Calculated results with some random noise added

α-Al2O3, interstitial Ni carrying total charge +2, unpaired electrons: 2 | approximate r2SCAN (remark: By the program's test, r2SCAN's top is a crossing of two electronic states, and not a smooth saddle) | energy barrier for diffusion (excluding formation) (in all three dimensions): 3.68 eV